Estimates for ideal, clean interfaces

ML-r2SCAN+rVV10 run on Im-3m K(110) on Fm-3m Ir(110) finished: work per unit area to separate the interface into two free surfaces = 1.5 J/m2
ML-r2SCAN+rVV10 run on Pt₂Si₃(0001)/Ta₃B₂(110) interface finished: work per unit area to separate the interface into two free surfaces = 4.28 J/m2
ML-r2SCAN+rVV10 run on cubic tantalum nitride (100)/zirconium(101̄0) interface finished: work per unit area to separate the interface into two free surfaces = 3.49 J/m2
ML-r2SCAN+rVV10 run on NdPt₂(110)/NdRhO₃(100) interface (remark: this method failed a lab check: work of separation) finished: work per unit area to separate the interface into two free surfaces = 3.45 J/m2
ML-r2SCAN+rVV10 run on bismuth germanate (100)/zinc monoarsenide (100) interface finished: work per unit area to separate the interface into two free surfaces = 0.9 J/m2
ML-r2SCAN+rVV10 run on gold(100)/cesium zirconium chloride (100) interface (remark: this method failed a lab check: work of separation) finished: work per unit area to separate the interface into two free surfaces = 0.23 J/m2
ML-r2SCAN+rVV10 run on yttrium(0001)/niobium pentoxide (100) (remark: this method failed a lab check: a work of adhesion's change between two substrates) finished: reversible work per unit area to separate the interface into two free surfaces = 3.79 J/m2
ML-r2SCAN+rVV10 run on Pm-3m HoTl(100) on P63/mmc Zn(0001) finished: work per unit area to separate the interface into two free surfaces = 2.13 J/m2
ML-r2SCAN+rVV10 run on P42/ncm AuI(001) on C2/m GaTe(20-1) finished: work per unit area to separate the interface into two free surfaces = 0.17 J/m2
ML-r2SCAN+rVV10 run on P-6m2 NbN(10-10) on Pm-3m TbHg(100) finished: work per unit area to separate the interface into two free surfaces = 3.08 J/m2
ML-r2SCAN+rVV10 run on yttrium monosilicide (001)/Hf₅Al₃N(101̄0) interface finished: work per unit area to separate the interface into two free surfaces = 2.17 J/m2
ML-r2SCAN+rVV10 run on lead sesquioxide (102̄)/gold(III) oxide (010) interface finished: work per unit area to separate the interface into two free surfaces = 1.75 J/m2